# Estimates from a network trained on simulations (not first-principles results)

Crystal & Method & Remark & Electron barrier [eV] \\
\hline
GaN(10-10) covered by V3Si & ML-r2SCAN with HSE06 band edges & this method failed a lab check & 0.76 \\